# A fitted model's guesses for real and hypothetical materials (not calculations)

ML-r2SCAN shifted to the HSE06 gap run on PbCaNa2F8 (I-4, tetragonal) finished: Δn(λ → ∞) = 0.0130
ML-r2SCAN shifted to the HSE06 gap run on In2Lu4YLiBaO12 (Pm, monoclinic) finished: Δn(λ → ∞) = 0.0258
ML-r2SCAN+rVV10 shifted to the HSE06 gap run on C10Br18HgO9 (C2/c) finished: Δn(λ → ∞) = 0.149
ML-r2SCAN+rVV10 shifted to the HSE06 gap run on C10H16Ag2Br4N4 (P-1, triclinic) finished: Δn(λ → ∞) = 0.108
ML-r2SCAN+rVV10 shifted to the HSE06 gap run on Cs3GaP2 (P21/c) finished: Δn(λ → ∞) = 0.31
ML-r2SCAN shifted to the HSE06 gap + spin-orbit coupling run on WIrNaO6 (P-1, triclinic) finished: Δn(λ → ∞) = 0.95
ML-r2SCAN shifted to the HSE06 gap run on orthorhombic Mo3Gd2O12 finished: Δn(λ → ∞) = 0.0244
ML-r2SCAN+rVV10 shifted to the HSE06 gap run on SnPuS4 (C2/m, monoclinic) finished: Δn(λ → ∞) = 0.43
ML-r2SCAN shifted to the HSE06 gap run on La2SnS5 (Pbam) finished: Δn(λ → ∞) = 0.132
ML-r2SCAN+rVV10 shifted to the HSE06 gap run on PF3 (Pna21, orthorhombic) finished: Δn(λ → ∞) = 0.057
ML-r2SCAN+rVV10 shifted to the HSE06 gap run on MgScO4B (Pnma, orthorhombic) finished: Δn(λ → ∞) = 0.049
ML-r2SCAN+U shifted to the HSE06 gap run on NiTc2FeV2P2O16 (R-3m, rhombohedral) finished: Δn(λ → ∞) = 0.150
ML-r2SCAN+rVV10 shifted to the HSE06 gap run on ScAsS4 (P-1, triclinic) finished: Δn(λ → ∞) = 0.228
ML-r2SCAN shifted to the HSE06 gap run on GaMgBr4 (C2/m, monoclinic) finished: Δn(λ → ∞) = 0.070
ML-r2SCAN shifted to the HSE06 gap run on LaTaP2O12Se (Cc, monoclinic) finished: Δn(λ → ∞) = 0.0261
ML-r2SCAN shifted to the HSE06 gap run on RuBa2F8 (C2/m, monoclinic) finished: Δn(λ → ∞) = 0.054
ML-r2SCAN shifted to the HSE06 gap run on Nb4Ba5O15 (P-3c1, trigonal) finished: Δn(λ → ∞) = 0.094
ML-r2SCAN+U shifted to the HSE06 gap run on MgZnNiMnGe4O12 (P1) finished: Δn(λ → ∞) = 0.028
ML-r2SCAN+rVV10 shifted to the HSE06 gap run on ZnTl5NbGeO4F8 (C2, monoclinic) finished: Δn(λ → ∞) = 0.092
ML-r2SCAN+U shifted to the HSE06 gap run on Ca2NO4Cl (C2/c, monoclinic) finished: Δn(λ → ∞) = 0.063
ML-r2SCAN shifted to the HSE06 gap run on K3AcSb2O6 (P-3m1) finished: Δn(λ → ∞) = 0.068
ML-r2SCAN+U shifted to the HSE06 gap run on Y2PSbO7 (Imma, orthorhombic) finished: Δn(λ → ∞) = 0.040
ML-r2SCAN+rVV10 shifted to the HSE06 gap run on Cd3Hg2Se5 (P3121, trigonal) finished: Δn(λ → ∞) = 0.076
ML-r2SCAN+rVV10 shifted to the HSE06 gap run on Cu2Zn3Cl8 (C2/m) finished: Δn(λ → ∞) = 0.053